crystal, space group, method, remark, result
Mg(0001)–MgF2(101) (rutile structure) interface, -, ML-r²SCAN+rVV10, this method failed a lab check, ideal work of separation 0.50 J/m²
tetragonal ordered Cs0.5Rb0.5Pb, "I41/acd, No. 142", ML-r²SCAN+rVV10, -, predicted E_gap 0.74 eV